a two-layer TiSiSe3 slab was studied in ML-r²SCAN+rVV10 (remark: this method failed a lab check), where its separation energy per unit area equals 0.287 J/m^2. bilayer TiTe5 was studied in ML-r²SCAN+rVV10 (remark: this method failed a lab check), where its separation energy per unit area equals 0.291 J/m^2.